Surrogate-model predictions

Q: What does surrogate r2SCAN+rVV10 give for Cu₃Al (100) (Pmmn) with a TaAs (001) (I4₁md) overlayer?
A: The work of separation is 4.14 J/m^2.

Q: What does surrogate r2SCAN+rVV10 give for R-3m Sr3P2O8(0001) on I4/mmm K2HgO2(001)?
A: The work of separation is 0.6 J/m^2.

Task: estimate the surrogate r2SCAN+rVV10 result for NbTe₂ (201̄) (C2/m) with a NdZn (100) (Pm3̄m) overlayer.
Answer: work of separation 1.77 J/m^2

Task: estimate the surrogate r2SCAN+rVV10 result for RuAl(110) on Ta-ended TaB2(0001) (aluminium diboride structure) (remark: this method has passed no lab check, and failed one on pairs that react).
Answer: work of separation 5.27 J/m^2

Task: estimate the surrogate r2SCAN+rVV10 result for Li₂ZrF₆ (101̄0) (P3̄1m) with a Na₂HgO₂ (001) (I4/mmm) overlayer.
Answer: work of separation 0.58 J/m^2

Q: What does surrogate r2SCAN+rVV10 give for LaSb (100) (Fm3̄m) with a Ta₂Se (001) (P4/nmm) overlayer?
A: The work of separation is 0.59 J/m^2.

Q: What does surrogate r2SCAN+rVV10 give for CuInTe₂ (001) (I4̄2d) with a HfN (100) (Fm3̄m) overlayer (remark: this method failed a lab check: work of separation)?
A: The work of separation is 1.49 J/m^2.

Q: What does surrogate r2SCAN+rVV10 give for Ta₂O₅ (100) (C2/c) with a Sb₂Te (0001) (P3̄m1) overlayer (remark: this method failed a lab check: work of separation)?
A: The work of separation is 0.32 J/m^2.

Q: What does surrogate r2SCAN+rVV10 give for V (110) (Im3̄m) with a Ta₅Si₃ (110) (I4/mcm) overlayer?
A: The work of separation is 4.97 J/m^2.

Q: What does surrogate r2SCAN+rVV10 give for ScF₃ (110) (Pm3̄m) with a LaCuOS (102) (P4/nmm) overlayer?
A: The work of separation is 0.86 J/m^2.

Q: What does surrogate r2SCAN+rVV10 give for Ca₃BN₃ (110) (P4/mmm) with an IrSi (101) (Pnma) overlayer (remark: this method failed a lab check: work of separation)?
A: The work of separation is 1.93 J/m^2.

Task: estimate the surrogate r2SCAN+rVV10 result for CaSe (100) (Fm3̄m) with a SiC₂N₄ (100) (Pn3̄m) overlayer.
Answer: work of separation 0.81 J/m^2